amorphous Si–Ta–B–Ti–O (13.3 at.% Si, 10.7 at.% Ta, 5.5 at.% B, 2.9 at.% Ti and 67.5 at.% O) | ML-r2SCAN+rVV10 (remark: a learned potential made the glass) | ΔE_f: -2.93 eV per atom
CoGaB glass (atomic ratio Co:Ga:B = 65:9:26) | ML-r2SCAN (remark: a learned potential made the glass) | ΔE_f: -0.02 eV per atom